Surrogate-model predictions for materials that may not exist (not simulated directly):

When ZnTe/In0.0625Ga0.9375Sb on GaSb(001) is calculated with ML-HSE06 with spin–orbit coupling (remark: this method failed a lab check), the valence band offset of the first layer with respect to the second layer is -0.74 eV.
When CsK10LiRu4S9O9 [Pnma] is calculated with ML-r²SCAN, the clamped-ion dielectric permittivity ε(∞) is 3.53.